Estimates for ideal, clean interfaces

We ran ML-predicted r2SCAN+rVV10 on the trigonal silver subfluoride (01-11)/δ-NbN(100) interface and found that its work per unit area to separate the interface into two free surfaces is 2.1 J/m².
When Im-3 IrAs3(110) on Pn-3m Cu2O(110) is calculated with ML-predicted r2SCAN+rVV10, the work per unit area to separate the interface into two free surfaces is 1.7 J/m².